the (101) Cs4Ba4Ag3Au21 surface (space group P4/mmm, No. 123) was studied in ML-r2SCAN+rVV10, where its surface energy per unit area equals 0.66 J/m^2.
monolayer PtS2 on HfSiS was studied in ML-r2SCAN+rVV10, where its unrelaxed separation energy per unit area equals 0.28 J/m^2.
Ga13H15NO4Zn (space group P-1, No. 2) was studied in ML-r2SCAN+rVV10, where its effective mass of holes equals 2.77 m₀.
amorphous gallium zinc hafnium oxide (Ga0.36Zn0.36Hf0.28O1.46) was studied in ML-r2SCAN+rVV10 (remark: a learned potential made the glass), where its mass density (ρ) equals 6.71 g/cm^3.
Within an ML model of a learned potential, amorphous Ge-Se-Si-Ga-S (26 at.% Se, 22 at.% Si, 12 at.% Ga and 10 at.% S, balance Ge) is found to have a mass density (ρ) of 4.11 g/cm^3.
A scandium antisite on the niobium site (ScNb) in ScNb3O6 (space group P-62m, No. 189) was studied in ML-r2SCAN+rVV10 with HSE06 band edges (remark: further charges may be stable), where its (+/0) CTL above the VBM equals 0.16 eV.
Within ML-hybrid DFT (HSE06), Mg4S5Cl6 (space group P-1, No. 2) is found to have an estimated energy gap of 3.51 eV.
Within ML-DFT (r2SCAN), the (40-3) Al2Si2O7 surface (space group C2/m, No. 12) is found to have an ionisation energy of 7.96 eV.
B2Ti4O11 (space group P3, No. 143) was studied in ML-DFT (r2SCAN), where its static relative permittivity equals 30.6.
tetragonal NbAs(101)/monoclinic PaCl5(110) was studied in ML-r2SCAN+rVV10 with HSE06 band edges (remark: this method failed a lab check), where its n-type SBH equals 0.55 eV.
Within ML-DFT (PBEsol), ErTiSi (space group P4/nmm) is found to have a bulk modulus of 99 GPa.
Within ML-r2SCANh, SrAl6W4O19 (space group C2/c, No. 15) is found to have an ε∞ of 4.20.
The (211) surface of VFe2Sb (space group Fm-3m) was studied in ML-r2SCAN+rVV10, where its surface energy per unit area equals 1.77 J/m^2.
Nb6Ga6Rh8Se21O9 (space group P-3m1, No. 164) was studied in ML-DFT (r2SCAN), where its estimated energy gap equals 0.12 eV.
A fluorine dopant on an oxygen site (FO) in Zr3GeO8 (space group I-42m, No. 121) was studied in ML-r2SCAN with HSE06 band edges (remark: further charges may be stable), where its (+/0) CTL above the VBM equals 4.93 eV.
Within ML-HSE06 with spin–orbit coupling, the interface of InAlAs (In fraction 0.5) with AlAsSb (Sb fraction 0.625) on a (001) GaAs substrate (remark: this method failed a lab check) is found to have a ΔEc (AlAs0.375Sb0.625 relative to In0.5Al0.5As) of -0.07 eV.